Formula; Space group; System; Functional; Defect formation energy [eV]
InLaS3; Pnma; neutral indium vacancy defect, at the In-rich extreme; ML-r²SCAN; 4.33
BiHK4S4; R-3m; neutral sulfur vacancy defect, at the S-rich extreme; ML-r2SCAN+rVV10; 1.55
Hf3Pt2Sc; Cmmm; neutral scandium vacancy defect, at the Sc-rich extreme; ML-r²SCAN; 2.28
Al3Cu5; Cmmm; neutral copper vacancy defect, at the Cu-rich extreme; ML-r²SCAN; 0.38
Ba4CoFeN4; P4/mmm; neutral iron vacancy defect, at the Fe-rich extreme; ML-r²SCAN; 2.44
Ca5CuGe9Sc6; Pnma; neutral calcium vacancy defect, at the Ca-rich extreme; ML-r²SCAN; 2.63
CaYAlTiO6; Pc; neutral Ti vacancy, Ti-rich; ML-r²SCAN; 15.32
Pt13Rh4Sr3; Pm-3n; neutral strontium vacancy defect, at the Sr-rich extreme; ML-r²SCAN; 4.28
Ho26Ir27Au; Pm-3m; neutral Ir vacancy, Ir-rich; ML-r²SCAN; 0.13
PSe4Th5; I4/mmm; neutral thorium vacancy defect, at the Th-rich extreme; ML-r²SCAN; 0.97
Hf3NRe3; Fd-3m; neutral nitrogen vacancy defect, at the N-rich extreme; ML-r²SCAN; 3.84
HfO16Rb2Ta2W3; C2/c; neutral oxygen vacancy defect, at the O-rich extreme; ML-r²SCAN; 5.55